Estimated by a model fitted to DFT

Crystal & Theory & Work of separation [J/m²] \\
\hline
Cmcm HfSi2(010) on Fd-3m LuIr2(100) & ML-predicted r²SCAN+rVV10 & 4.86 \\